Machine-learning estimates, not calculations

| compound | case | method | remark | thermodynamic -2/-3 level above the valence band [eV] |
|---|---|---|---|---|
| m-HfO2 | W-on-Hf substitution with an interstitial Cu atom as its nearest neighbour | ML-estimated HSE06 | shallow levels aren't counted | 5.36 |